Machine-learning estimates, not calculations

ML-predicted r2SCAN+rVV10 run on cubic Li(100)/orthorhombic ThS2(011) stack (remark: this method failed a lab check: work of separation) finished: work per unit area to separate the interface into two free surfaces = 1.4 J m⁻²
ML-predicted r2SCAN+rVV10 run on Fd-3m ZrMo2(111) on P63/mmc Re(0001) finished: work per unit area to separate the interface into two free surfaces = 5.8 J m⁻²
ML-predicted r2SCAN+rVV10 run on tetragonal Sr4As2O(001)/tetragonal Cu2ZnSnS4(100) stack finished: work per unit area to separate the interface into two free surfaces = 0.9 J m⁻²
ML-predicted r2SCAN+rVV10 run on orthorhombic PtSi(101)/orthorhombic ScSi(111) stack finished: work per unit area to separate the interface into two free surfaces = 2.8 J m⁻²
ML-predicted r2SCAN+rVV10 run on P21/c Pt5Se4(001) on R-3m SrNiF6(10-10) (remark: this method failed a lab check: work of separation) finished: work per unit area to separate the interface into two free surfaces = 0.5 J m⁻²
ML-predicted r2SCAN+rVV10 run on tetragonal ZnCN2(110)/orthorhombic FeAs2(001) stack finished: work per unit area to separate the interface into two free surfaces = 1 J m⁻²
ML-predicted r2SCAN+rVV10 run on rhombohedral B6O(10-11)/hexagonal MgTe(10-10) stack finished: work per unit area to separate the interface into two free surfaces = 1.6 J m⁻²
ML-predicted r2SCAN+rVV10 run on rhombohedral Sb(0001)/orthorhombic Ti3B4(001) stack finished: work per unit area to separate the interface into two free surfaces = 1.6 J m⁻²
ML-predicted r2SCAN+rVV10 run on orthorhombic BaPd(111)/orthorhombic Ru5Si3(100) stack finished: work per unit area to separate the interface into two free surfaces = 2.5 J m⁻²
ML-predicted r2SCAN+rVV10 run on Fd-3m LaPt2(100) on Pm-3m YbIn(110) finished: work per unit area to separate the interface into two free surfaces = 2.5 J m⁻²
ML-predicted r2SCAN+rVV10 run on Pm-3m Ni3Si(110) on Pm-3m PrHg(110) finished: work per unit area to separate the interface into two free surfaces = 3.2 J m⁻²
ML-predicted r2SCAN+rVV10 run on rhombohedral GeTe(11-20)/orthorhombic LaOS(110) stack finished: work per unit area to separate the interface into two free surfaces = 0.7 J m⁻²